These calculated values have been blurred a little, so none is exact.

In the case of a tin dopant on a hafnium site complexed with a lutetium dopant on a hafnium site in baddeleyite-type HfO2, the pairing energy for neutral defects (> 0 is attractive) from approximate HSE06 hybrid DFT is 0.3 eV.
Density functional theory with approximate HSE06 hybrid DFT puts the pairing energy for neutral defects (> 0 is attractive) for a fluorine interstitial complexed with a magnesium dopant on a silicon site in 4H-SiC at about 3.65 eV.
In this work, the pairing energy for neutral defects (> 0 is attractive) for Lu on Hf's site next to interstitial Li in monoclinic HfO2 (P21/c) at the approximate HSE06 hybrid DFT level is about 4.87 eV.
The pairing energy for neutral defects (> 0 is attractive) obtained with approximate HSE06 hybrid DFT for a silicon dopant on a germanium site complexed with a nitrogen dopant on an oxygen site in alpha-quartz GeO2 (P3_121) is -0.84 eV.
